amorphous HfO2 covered by NbRu, interfacial oxygen 4.5 nm⁻²
functional: ML-r2SCAN meta-GGA
remark: a learned potential made the glass
unrelaxed work of adhesion: 3.2 J/m²

LuNbO4 (22-1) with a cubic La2O3 (110) overlayer, fit 2
functional: ML-r2SCAN+rVV10 with HSE06 band edges
VBO (La2O3 relative to LuNbO4): 0.7 eV

lanthanum iridium sulfide (La3IrS2) (space group Fddd, No. 70)
functional: ML-HSE06 hybrid DFT
predicted E_gap: 0.0 eV

F4MoO3Sr2 (space group Cc, No. 9)
functional: ML-r2SCAN meta-GGA
ε_s: 13

La-Rh-Zn compound La3RhZn2 (space group P4/mmm, No. 123)
functional: ML-r2SCAN meta-GGA
G: 21 GPa

Cr5Si3 (space group P63/mcm), Si and Cr on each other's sites, charge: 0
functional: ML-r2SCAN meta-GGA
antisite pair formation energy (nearby sites): 2.4 eV

scandium vanadium gallium carbide (Sc2VGaC) (space group P4/mmm, No. 123), neutral C-site vacancy (v_C), C-rich regime
functional: ML-r2SCAN meta-GGA
energy of formation: 2.2 eV

KNa3Li12S8 (space group C2)
functional: ML-r2SCAN meta-GGA
effective mass of electrons: 0.5 m0

Ta-Nb-Al compound Ta8Nb2Al (space group P-1, No. 2)
functional: ML-r2SCAN meta-GGA
bulk resistivity at room temperature: 71 uOhm cm

a-Ni0.87Ti0.07Si0.06
functional: ML-r2SCAN meta-GGA
remark: a learned potential made the glass; the modulus is about 15% above a fully relaxed glass's
elastic modulus (E): 130 GPa

calcium aluminum oxide (CaAl2O4) (space group P21/c, No. 14), N dopant on an O site (N_O)
functional: ML-HSE06 hybrid DFT
remark: further charges may be stable
E(0/-) - E_VBM: 3.1 eV

Ag16B15ScSe32 (space group I-4, No. 82), neutral B-site vacancy (V_B), B-rich regime
functional: ML-r2SCAN+rVV10
energy of formation: 1.3 eV

Sr7Sc2Mo15O55 (space group P21)
functional: ML-HSE06 hybrid DFT
predicted E_gap: 4.7 eV

ZnTe (110) with a rhombohedral Al2O3 (0001) overlayer
functional: ML-r2SCAN+rVV10 with HSE06 band edges
VBO (Al2O3 relative to ZnTe): -2.6 eV

ClO3ScTe(010) slab (space group P21/m, No. 11), from the bulk band edges
functional: ML-r2SCAN meta-GGA
ionization potential: 7.5 eV

Ca4Mn11Cl3O20 (space group Fmm2), at 300 K
functional: ML-r2SCAN+U
lattice thermal conductivity without isotope scattering: 4 W/(m·K)

AlCa8Ge3Pd8 (space group P-421m, No. 113)
functional: ML-r2SCAN meta-GGA
predicted E_gap: 0.0 eV

Ca-Pd-Ag compound CaPd2Ag (space group I4/mmm, No. 139), (116) slab
functional: ML-r2SCAN meta-GGA
γ_surf: 1.0 J/m²

B6O18PdSr7 (space group R-3, No. 148), T/K = 300
functional: ML-r2SCAN meta-GGA
lattice thermal conductivity without isotope scattering: 1.4 W/(m·K)

rubidium tin phosphide (Rb2SnP2) (space group Ibam, No. 72)
functional: ML-r2SCAN+rVV10
effective mass of electrons: 1.0 m0

GeNiOsSn (space group F-43m, No. 216)
functional: ML-r2SCAN+rVV10
predicted E_gap: 0.0 eV

Ca4AlGa3F4 (space group Cmm2)
functional: ML-r2SCAN meta-GGA
compression modulus: 60 GPa

CuGa2InSc6Sn4 (space group P3m1, No. 156), neutral Ga-site vacancy (V_Ga), Ga-rich regime
functional: ML-r2SCAN meta-GGA
energy of formation: 2.0 eV

MoSi2 (001) on top of GeSe (001)
functional: ML-r2SCAN+rVV10
remark: this method failed a lab check
work of separation: 1.1 J/m²